Estimated by a model fitted to DFT

monoclinic hafnium oxide, interstitial H neighboring interstitial Ni (H_i–Ni_i) by estimated HSE06 => binding energy (positive if they attract) (H_i(+1) + Ni_i(0) → H_i–Ni_i(+1)) 0.34 eV
CuAu-I ordered GaInAs2, In-site P neighboring As-site S (PIn–SAs), ordered alloy structure by estimated HSE06 => binding energy (positive if they attract) (P_In(0) + S_As(+1) → P_In–S_As(+1)) 0.68 eV
HfZrO4 [Pc], La on Zr's site next to interstitial N, an ordered alloy by ML-HSE06 => binding energy (positive if they attract) (La_Zr(-1) + N_i(-1) → La_Zr–N_i(-2)) 0.18 eV
gallium arsenide (GaAs), Ga-site Re neighboring interstitial Be (Re_Ga–Be_i) by surrogate HSE06 => binding energy (positive if they attract) (Re_Ga(-1) + Be_i(+2) → Re_Ga–Be_i(+1)) 1.16 eV
β-Ga2O3 [C2/m], Nb on Ga's site next to interstitial Ni by ML-estimated HSE06 => binding energy (positive if they attract) (between neutral defects) 0.34 eV
silicon (Si), substitutional Ni atom neighboring a substitutional S atom (NiSi–SSi) by ML-estimated HSE06 => binding energy (positive if they attract) (Fermi level at the valence band's top) 0.93 eV
beta-silicon nitride, N-site C neighboring Si-site Mn (CN–MnSi) by surrogate HSE06 => binding energy (positive if they attract) (C_N(-1) + Mn_Si(0) → C_N–Mn_Si(-1)) 0.51 eV
zinc blende SiGe, Ge-site Ag neighboring Ge-site Bi (AgGe–BiGe), ordered alloy structure by surrogate HSE06 => binding energy (positive if they attract) (Ag_Ge(-2) + Bi_Ge(+1) → Ag_Ge–Bi_Ge(-1)) 0.62 eV
IGZO (InGaZnO4) [P2/m, #10], Ga-site Fe neighboring Ga-site Ge (FeGa–GeGa), ordered alloy structure by ML-HSE06 => binding energy (positive if they attract) (Fe_Ga(0) + Ge_Ga(+1) → Fe_Ga–Ge_Ga(+1)) 0.02 eV
wurtzite GaN [P63mc], Nb on Ga's site next to Sc on Ga's site by ML-HSE06 => binding energy (positive if they attract) (between neutral defects) 0.22 eV
aluminum nitride (AlN), Al-site B neighboring interstitial Be (B_Al–Be_i) by ML-estimated HSE06 => binding energy (positive if they attract) (between neutral defects) 1.2 eV
hafnon (hafnium silicate), Hf-site Ta neighboring interstitial N (Ta_Hf–N_i) by estimated HSE06 => binding energy (positive if they attract) (Ta_Hf(+1) + N_i(0) → Ta_Hf–N_i(+1)) 0.35 eV
monoclinic zirconia, O-site F neighboring Zr-site In (FO–InZr) by ML-HSE06 => binding energy (positive if they attract) (F_O(+1) + In_Zr(-1) → F_O–In_Zr(0)) 0.48 eV
tungstenite (tungsten disulfide) [P63/mmc, #194], S-site Cl neighboring a S vacancy defect (ClS–VS) by ML-predicted HSE06 => binding energy (positive if they attract) (Fermi level at the valence band's top) 0.06 eV
alpha-quartz silica, O-site F neighboring O-site Se (FO–SeO) by ML-estimated HSE06 => binding energy (positive if they attract) (between neutral defects) 0.64 eV
α-tin monoxide, Sn-site Ba neighboring O-site P (BaSn–PO) by surrogate HSE06 => binding energy (positive if they attract) (Ba_Sn(0) + P_O(-1) → Ba_Sn–P_O(-1)) -0.1 eV